| compound | symmetry | method | remark | result |
|---|---|---|---|---|
| C12H12N4O3 | P-1 | ML-r2SCAN+rVV10 | - | shear modulus μ 6.0 GPa |
| amorphous gallium magnesium oxide (Mg/(Ga+Mg) = 0.19) | - | ML-r2SCAN+rVV10 | a learned potential made the glass | mass density ρm 4.86 g/cm3 |
| AgGe₃La₂Sn₄ | Cmc2₁, No. 36 | ML-r2SCAN meta-GGA | - | plasma frequency 3.41 eV |
| Bi₂La₄Se | I4/mmm, No. 139 | ML-r2SCAN+rVV10 | - | predicted electronic band gap 0.00 eV |
| film of P4/mmm FePd(100) on I4/mmm SnF₄(001) | - | ML-r2SCAN+rVV10 with HSE06 band edges | this method failed a lab check | electron Schottky barrier 0.10 eV |
| amorphous Ge–Te–Se (16 at.% Ge, 78 at.% Te and 6 at.% Se) | - | ML-r2SCAN+rVV10 | a learned potential made the glass | E 18.6 GPa |
| AlNaTe₄Zn₂(101) | I4̄2m, No. 121 | ML-r2SCAN meta-GGA | - | E_surf 0.29 J/m2 |
| single-layer PtTe₂/RuAl(110) interface | - | ML-r2SCAN+rVV10 | - | ideal work of separation (unrelaxed) 1.86 J/m2 |